Estimates, from a fitted model

# ML-estimated Young's modulus [GPa]; ML-estimated ΔH_f [eV atom⁻¹]; ML-estimated incompressibility [GPa]; ML-estimated volume per atom [Å³]; ML-estimated thermal conductivity λ [W/(m K)]
Mg3Sn2: 57 -0.23 40.3 25.2 9
IrO4Ta (P42/mnm, #136): 240 -2.07 254 11.25 11
IrNa2O4Rb2: 52 -1.45 41.2 16.94 1.6
La2Mn15Sm2 (R-3m, #166): 110 -0.09 74 17.39 2.6
AuMnNd: 75 -0.53 77 21.7 2.4
MgSi0.97Ge0.03N2: 280 -1.37 184 10.67 18
Hf0.354Ti0.531Cr0.112O0.0018: 100 -0.04 102 18.69 10
CoSiSr: 69 -0.47 34.1 22.2 21
Se4Si4Te7: 23 -0.25 16.4 30.6 1.6
HfMg2: 90 -0.01 64 22.1 24
Ti0.3Nb0.7C: 500 -0.82 284 10.79 42
Be4O7Se: 200 -2.35 132 9.62 9
Ti0.9W0.1C: 480 -0.92 255 10.42 30
C4HfNbScTa: 450 -0.91 251 11.77 24
Gd4Pd: 53 -0.40 46.1 29.1 3.5
Hf0.26Zr0.74B2: 522 -1.07 239 10.12 100
CdIr: 160 0.07 176 16.36 53
Ta0.38Ti0.54V0.06Mo0.02C: 500 -0.86 278 10.60 20
Ta0.33Al0.335Fe0.268Ni0.067 (P63/mmc, #194): 250 -0.36 196 14.31 6.3
Al4C5Mo2: 320 -0.22 201 10.96 19
La3MnPb5: 61 -0.61 56 28.8 5.1
CuSeCrO: 90 -1.12 96 13.92 1.4
Ni5Sn2Zr4: 180 -0.62 143 16.38 10
C6Co3Cr4Tb: 300 -0.18 215 10.15 8
Ti0.4Zr0.6B2: 539 -1.08 237 9.51 100
SrH6C6O4: 29 -0.74 21.5 10.16 1.9
BaGdSi: 59 -0.62 39.0 31.1 1.8
Y0.0582CrN0.9118: 400 -0.71 255 9.04 10
Sc4O3: 210 -2.78 147 13.10 16
CSi2SnTi4: 220 -0.72 146 14.89 27
Eu0.6Nd0.4: 24 -0.07 15.1 43.0 4.1
NSnTa2 (P63/mmc, #194): 190 -0.62 205 15.06 22